ML estimates for materials that may not exist:

Within ML-r2SCAN+rVV10, Pb20H20O4CuN14 (P-1) is found to have a hole effective mass mp* of 4.1 m₀.
Within ML-DFT (r2SCAN), NaLi2VTi4O12 (No. 2) is found to have a shear modulus of 43.1 GPa.
Within ML-r2SCAN with hybrid band edges, the amorphous Pr2Zr2O7/4H-SiC interface (remark: a learned potential made the glass; this method failed a lab check; 4f levels left out) is found to have a ΔEc (Pr2Zr2O7 relative to 4H-SiC) of 0.24 eV.
amorphous 43.9Ta2O5·56.1SiO2 was studied in an ML model of a learned potential, where its mass per unit volume equals 4.96 g/cm³.
CsNa2LuNb2O8 (No. 7) was studied in ML-DFT (r2SCAN), where its bulk modulus B equals 62 GPa.
Magnesium dissolved at low concentration in face-centered cubic rhodium was studied in ML-DFT (r2SCAN), where its impurity solution energy relative to its pure element equals -0.83 eV.
Within ML-DFT (r2SCAN), TiSi2N4 (No. 194) is found to have a hole effective mass mp* of 1.00 m₀.
YCu5 on H-terminated diamond(001) was studied in ML-r2SCAN with HSE06 band edges (remark: this method failed a lab check), where its Schottky barrier to the conduction band equals 3.80 eV.